Estimates for ideal, clean interfaces

Calculations on the orthorhombic YSi(010)/fcc Cu(111) interface with ML-r2SCAN+rVV10 yield a work of separation of 2.4 J/m². Calculations on P6/mmm YB2(10-11) on Pmn21 Cu2MgSiS4(010) with ML-r2SCAN+rVV10 (remark: this method failed a lab check: work of separation) yield a work of separation of 1.4 J/m². With ML-r2SCAN+rVV10, we obtain for the cubic HfRu(111)/α-Ta(111) interface a work of separation of 6.8 J/m². With ML-r2SCAN+rVV10, we obtain for R-3 BiI3(0001) on P63mc ZnS(0001)A [4H polytype] a work of separation of 0.6 J/m².